Learned estimates of DFT results for possibly hypothetical materials (not simulated directly):

Calculations on Pd3Se(010) in Cmcm, No. 63 with an ML model of the study of adsorption in HSE06+D4 (starting from r2SCAN's structures) yield a CO adsorption energy (HSE06+D4) of -1.8 eV.
With an ML model of the study of adsorption in HSE06+D4 (starting from r2SCAN+rVV10's structures), we obtain for the (210) surface of RbSb2Te3I in P21/m a CO adsorption energy (HSE06+D4) of -0.2 eV.
With ML-RPBE, we obtain for Y2NiZnSi2(010) in Pmm2, No. 25 a ΔE_ads(OOH) at the RPBE level of 1.6 eV.
With ML-RPBE, we obtain for Cu2Pd5(201) in C2/c, No. 15 a ΔE_ads(H2O) at the RPBE level of -0.1 eV.
Calculations on BaNb12Co3Ni8P7(10-10) in P-3m1, No. 164 with an ML model of the study of adsorption in HSE06 (starting from r2SCAN's structures) yield a HSE06 ΔE_ads(H) of -1.1 eV.
With ML-RPBE, we obtain for Ni3Re2C4(0001) in P63/mmc, No. 194 a ΔE_ads(CO) at the RPBE level of -1.6 eV.
Calculations on Nb2Al(001) in I4/mmm, No. 139 with ML-RPBE yield a ΔE_ads(CO) at the RPBE level of -2.1 eV.
Calculations on Mo2BC(010) in Cmcm, No. 63 with ML-DFT (r2SCAN) yield a ΔE_H* (r2SCAN) of -0.3 eV.
With ML-RPBE, we obtain for Y11CoCu6Au6(11-1) in C2/m, No. 12 an oxygen adsorption energy calculated with the RPBE functional of -2.4 eV.
Calculations on HfCr4N5(31-2) in C2/m, No. 12 with ML-DFT (r2SCAN) yield a ΔE_H* (r2SCAN) of -0.4 eV.
Calculations on La5AsS4(110) in Immm, No. 71 with an ML model of the study of adsorption in HSE06+D4 (starting from r2SCAN's structures) yield an energy of adsorption of hydrogen from D4-corrected HSE06 of 0.0 eV.
Calculations on YCu5Zn7(101) in Imm2, No. 44 with ML-DFT (r2SCAN) yield a ΔE_O* (r2SCAN) of -1.4 eV.
Calculations on V5Ru(110) in Cmmm, No. 65 with ML-RPBE yield a hydrogen adsorption energy calculated with the RPBE functional of -0.8 eV.
With ML-RPBE, we obtain for HfSb3(111) in Pm-3m, No. 221 a ΔE_ads(CO) at the RPBE level of -0.8 eV.
Calculations on the (10-10) surface of Sc2AlC in P63/mmc with an ML model of the study of adsorption in HSE06+D4 (starting from r2SCAN's structures) yield a CO adsorption energy (HSE06+D4) of -2.1 eV.
Calculations on the (100) surface of YHf3N4 in Pm-3m with ML-RPBE yield a hydrogen adsorption energy calculated with the RPBE functional of -0.5 eV.
Calculations on Sc33TaAl28Co16(111) in F-43m, No. 216 with an ML model of the study of adsorption in HSE06 (starting from r2SCAN's structures) yield an adsorption energy E_ads of CO calculated with the HSE06 hybrid functional of -3.0 eV.
With ML-DFT (r2SCAN), we obtain for V4CoBi2(110) in I4/mcm, No. 140 a ΔE_O* (r2SCAN) of -1.8 eV.
With ML-RPBE, we obtain for Si4Ni3BiTe6S4(13-3) in C2/m, No. 12 a hydrogen adsorption energy calculated with the RPBE functional of 0.0 eV.
With an ML model of the study of adsorption in HSE06 (starting from r2SCAN's structures), we obtain for Ba2Dy4CuS5Br3(001) in P4/mmm, No. 123 a HSE06 ΔE_ads(H) of 0.2 eV.
Calculations on the (001) surface of RaTi2O5 in C2 with ML-DFT (r2SCAN) yield a ΔE_H* (r2SCAN) of 0.2 eV.
With ML-RPBE, we obtain for the (010) surface of HfAl3Si in Pmmn a nitrogen adsorption energy calculated with the RPBE functional of -0.9 eV.
Calculations on the (0001) surface of Li2Pd3As2 in R3m with ML-DFT (r2SCAN) yield a ΔE_H* (r2SCAN) of -0.1 eV.
Calculations on the (10-1) surface of Sr2InAlO5 in P21/m with an ML model of the study of adsorption in HSE06 (starting from r2SCAN's structures) yield an adsorption energy E_ads of H2O calculated with the HSE06 hybrid functional of -1.0 eV.